Estimates, from a fitted model

Columns: ML-estimated band gap [eV]; ML-estimated bulk modulus [GPa]; ML-estimated characteristic Debye temperature [K]; ML-estimated formation enthalpy [eV/atom]; ML-estimated highest phonon frequency [cm⁻¹]
Cu₂.₉₅Cr₀.₀₅As₂O₈ = 2.7, 57, 384, -1.21, 924
Ge₀.₃₄₅Sn₀.₅₉₃Mn₀.₀₄₉₆Co₀.₀₁₂₄Te = 0.49, 33.0, 173, -0.27, 162
Zn0.45Mg0.55Se = 3.4, 56, 260, -1.20, 304
Na₅BiPd₂O₈ = 1.5, 79, 376, -1.32, 566
Cs₀.₉₈K₀.₀₂Sr₂Nb₃O₁₀ (P4/mmm) = 3.3, 92, 398, -3.05, 867
Mn0.2Co0.8PSe3 = 1.4, 33.4, 196, -0.34, 515
Sr₁.₇₅Ba₀.₂₅ZnO₂Cu₂Se₂ = 2.2, 70, 266, -1.67, 468
Fe₀.₂₀₁Ni₀.₄₆₉Se₂ = 0.54, 60, 267, -0.27, 283
Eu₂Tl₄Sb₂Se₇ = 1.2, 27.2, 142, -0.84, 195
SbSeRh = 0.74, 128, 329, -0.63, 255
Rb₂Tb₂Ti₃O₁₀ = 3.3, 117, 451, -3.30, 842
RbYO₂ = 5.6, 86, 400, -3.03, 472
GaS2NCl4 = 3.4, 9.0, 150, -0.55, 1167
Li0.8Ag0.2Ga5Te8 = 1.2, 30.6, 189, -0.54, 332
EuCu₂SiSe₄ = 2.2, 54, 223, -0.93, 395
Cs3LaCl5.95I0.05 = 6.4, 14.7, 137, -2.44, 245
CsTiS₂ = 1.4, 34.1, 219, -1.63, 413
BiAsPbS₄ = 1.4, 31.1, 194, -0.34, 357
Ga₂S₀.₄₈Te₂.₅₂ = 1.3, 34.5, 204, -0.59, 345
ZnMg₂As₂ (P-3m1) = 1.3, 55, 323, -0.61, 280
Ba₂LiGaS₄ = 3.5, 45.8, 269, -1.84, 410
Ca2Ge0.49Si0.51 (Fm-3m) = 1.1, 39.8, 342, -0.62, 256
In₁.₉Al₀.₁PdS₄ (F-43m) = 1.5, 55, 237, -0.68, 415
Li₂Cr₂O₇ = 2.3, 31.1, 360, -1.90, 1001